Estimated by a model fitted to DFT

Crystal; Functional; Remark; Result
hexagonal Re(10-10)/β-Co(100); surrogate r2SCAN+rVV10; -; ideal work of separation (W_sep) 4.6 J/m²
tetragonal BiOBr(001)/α-NdB3O6(10-1); surrogate r2SCAN+rVV10; -; ideal work of separation (W_sep) 0.3 J/m²
cubic MgPd(110)/cubic TaN(100); surrogate r2SCAN+rVV10; -; ideal work of separation (W_sep) 2 J/m²
tetragonal Hf3Ge2(110)/hexagonal La(0001); surrogate r2SCAN+rVV10; -; ideal work of separation (W_sep) 3.1 J/m²
FeB-type TiB(001)/cubic GaSb(100); surrogate r2SCAN+rVV10; this method failed a lab check: work of separation; ideal work of separation (W_sep) 2.8 J/m²
I-42m Cu2CdSiTe4(001) on Fm-3m PbS(100); surrogate r2SCAN+rVV10; -; ideal work of separation (W_sep) 0.5 J/m²
tetragonal AgTaF6(001)/pyroxene-type BiGaO3(100); surrogate r2SCAN+rVV10; -; ideal work of separation (W_sep) 0.8 J/m²
hexagonal TiB2(10-12)/tetragonal Ba2CaWO6(110); surrogate r2SCAN+rVV10; this method failed a lab check: work of separation; ideal work of separation (W_sep) 2.4 J/m²
rhombohedral Sb2TeSe2(0001)/tetragonal BaMoO4(112); surrogate r2SCAN+rVV10; -; ideal work of separation (W_sep) 0.3 J/m²
orthorhombic PdGe(111)/hexagonal YB2(10-10); surrogate r2SCAN+rVV10; -; ideal work of separation (W_sep) 3.1 J/m²
I4/mmm VNi3(112) on P42/mnm IrO2(100); surrogate r2SCAN+rVV10; -; ideal work of separation (W_sep) 4.1 J/m²
orthorhombic perovskite-type LaScO3(010)–Os(0001) interface; surrogate r2SCAN+rVV10; this method failed a lab check: a work of adhesion's change between two substrates; separation work 1.5 J/m²
orthorhombic HfSi(001)/orthorhombic YSi(111); surrogate r2SCAN+rVV10; -; ideal work of separation (W_sep) 2.1 J/m²
orthorhombic Hf3AlN(001)/C49 ZrSi2(021); surrogate r2SCAN+rVV10; -; ideal work of separation (W_sep) 2.9 J/m²
I4/m Nb21S8(100) on Pm-3n Mo3Si(100); surrogate r2SCAN+rVV10; -; ideal work of separation (W_sep) 3.9 J/m²
orthorhombic Y4C5(110)/tetragonal NbRu(110); surrogate r2SCAN+rVV10; -; ideal work of separation (W_sep) 3.1 J/m²
tetragonal Bi2O2Te(103)/cubic PbTe(111); surrogate r2SCAN+rVV10; -; ideal work of separation (W_sep) 0.4 J/m²
face-centered cubic Au(111)/cubic Pd3Sn(100); surrogate r2SCAN+rVV10; -; ideal work of separation (W_sep) 2.9 J/m²
tetragonal Pd4Se(001)/cubic SrTl(110); surrogate r2SCAN+rVV10; -; ideal work of separation (W_sep) 2.7 J/m²
P63/mmc Re(10-10) on P63/mmc Nb2AlC(0001); surrogate r2SCAN+rVV10; -; ideal work of separation (W_sep) 5.9 J/m²
orthorhombic Ir2Si(100)/tetragonal Ag2BaGeS4(100); surrogate r2SCAN+rVV10; this method failed a lab check: work of separation; ideal work of separation (W_sep) 1.7 J/m²
R-3m HgIn(01-12) on Fm-3m HfN(100); surrogate r2SCAN+rVV10; -; ideal work of separation (W_sep) 1.6 J/m²
face-centered cubic Pd(110)/orthorhombic MoP2(111); surrogate r2SCAN+rVV10; -; ideal work of separation (W_sep) 3.7 J/m²
cubic Nb3Ge(111)/trigonal TiSe2(0001); surrogate r2SCAN+rVV10; -; ideal work of separation (W_sep) 2.2 J/m²
tetragonal LaOF(100)/cubic RuSe2(100); surrogate r2SCAN+rVV10; -; ideal work of separation (W_sep) 0.6 J/m²
cubic LaNi2(110)/cubic C(100); surrogate r2SCAN+rVV10; this method failed a lab check: work of separation; ideal work of separation (W_sep) 3.7 J/m²
P63/mcm Zr5Ge3(0001) on P-3m1 BaMg2As2(0001); surrogate r2SCAN+rVV10; this method failed a lab check: work of separation; ideal work of separation (W_sep) 2.3 J/m²
body-centered cubic K(110)/monoclinic CuAl(11-2); surrogate r2SCAN+rVV10; -; ideal work of separation (W_sep) 1 J/m²
Fd-3m YNi2(111) on R-3m LiPb(10-11); surrogate r2SCAN+rVV10; -; ideal work of separation (W_sep) 2.1 J/m²
Fm-3m TaN(100) on Pa-3 PdSb2(110); surrogate r2SCAN+rVV10; -; ideal work of separation (W_sep) 1.8 J/m²
orthorhombic BaAg2(011)/C49 ZrSi2(001); surrogate r2SCAN+rVV10; -; ideal work of separation (W_sep) 1.4 J/m²
orthorhombic PdSi(101)/orthorhombic SiSe2(010); surrogate r2SCAN+rVV10; this method failed a lab check: work of separation; ideal work of separation (W_sep) 0.6 J/m²